Please note that all values here are machine-learned estimates of the indicated method's results, not actual calculations or measurements. Some random noise has been added.

[ML-predicted HSE06] The pairing energy (isolated neutral defects minus neutral pair, positive if bound) for Ge (Fd-3m) with W occupying one Ge site sitting right next to one B atom in place of a host Ge atom is 0.5 eV.
Our ML-predicted HSE06 estimate of the pairwise binding energy for the In-on-Ge substitution in the first coordination shell of the N interstitial in Ge (remark: all defects neutral) is 0.8 eV.
We consider the Pt-on-Ge substitution and W at a site normally held by Ge side by side in SiGe, ordered as zinc blende (the real alloy is random), for which the ML-predicted HSE06 pair stabilization energy (energy saved by combining two neutral defects into a neutral complex) is about 0.4 eV.
Result for the nearest-neighbour pair of the Mn_i defect and the Mn_i defect in Ge, ML-predicted HSE06 level, complex binding energy (sum of the two neutral formation energies minus that of the neutral pair): about 2.5 eV.
When the complex formed when interstitial S joins the As2V complex in Ge (Fd-3m) (remark: all defects neutral) is treated with ML-predicted HSE06, the binding energy of the added interstitial is 2.5 eV.
Note on a single B interstitial held at a cluster of four Ge substituted next to a vacancy in silicon (remark: all defects neutral): incremental interstitial binding energy with ML-predicted HSE06 is 6.7 eV.
Checked the ML-predicted HSE06 interstitial detachment energy (cost of moving the added interstitial far from the cluster, all species neutral) for the defect in Si made by adding the W interstitial to a vacancy whose nearest neighbours include three Be and got about 2.19 eV.
Note on the O interstitial and one Cl atom in an interstitial position in adjacent positions in the Si (Fd-3m) lattice: defect-pair binding energy (all species neutral, positive for attraction) with ML-predicted HSE06 is 0.7 eV.
We consider a defect pair in silicon with substitutional Ge on the Si site next to an interstitial Ni atom, for which the ML-predicted HSE06 neutral complex binding energy is 0.1 eV.
In ML-predicted HSE06, the capture energy (drop in energy on adding one neutral interstitial to the neutral cluster) associated with silicon containing an extra Cl atom between lattice sites attached to a complex of one vacancy and one In on adjoining lattice sites is about 3.4 eV.
In ML-predicted HSE06, the complex binding energy (sum of the two neutral formation energies minus that of the neutral pair) associated with germanium containing B on the Ge sublattice and Ba occupying one Ge site as nearest neighbours is 0.9 eV.
We consider a pair of adjacent defects in SiGe comprising the Ta-on-Ge substitution and Sc at an interstitial site (remark: all defects neutral), for which the ML-predicted HSE06 defect-pair binding energy is about 1.13 eV.
For a cluster of two N substituted next to a vacancy in silicon with a single O interstitial attached, the neutral-interstitial binding energy at the ML-predicted HSE06 level of theory is about 2.9 eV.
In the case of a vacancy decorated with one Si and three C on adjacent substitutional sites in germanium, the total complex binding energy (summed formation energies of the neutral constituents minus that of the neutral cluster) from ML-predicted HSE06 is about 0.2 eV.
Going by ML-predicted HSE06, the sequential binding energy (energy with which the preformed neutral cluster holds one further neutral interstitial) for an interstitial Ti atom added to a dopant-vacancy complex of composition NV in germanium should be 4.47 eV.
For a system consisting of Cr at an interstitial site bound to the vacancy-centred In2V cluster in silicon, the ML-predicted HSE06 trapping energy (energy released when the neutral cluster binds one more neutral interstitial) is 2.10 eV.
